Estimates from a network trained on simulations for real and hypothetical materials (not simulated directly)

Zr2SnPd3O12 in No. 13 by ML-DFT-r2SCAN -> m*_DOS,h 6 m₀
C6H8Cl2N4 in C2/c by ML-r²SCAN+rVV10 -> m*_DOS,h 7 m₀
BaSi4N6 in No. 63 by ML-DFT-r2SCAN -> m*_DOS,h 2.9 m₀
Al5AcN6 in C2/m by ML-DFT-r2SCAN -> m*_DOS,h 2.5 m₀
KLaFe(CN)6 in P-31c by ML-DFT-r2SCAN -> m*_DOS,h 14 m₀
K2CuCl3 in No. 62 by ML-r²SCAN+rVV10 -> m*_DOS,h 13 m₀
Y2Te3 in No. 12 by ML-DFT-r2SCAN -> m*_DOS,h 0.7 m₀
AsSb3S6 in Cm by ML-HSE06 + SOC -> m*_DOS,h 2.0 m₀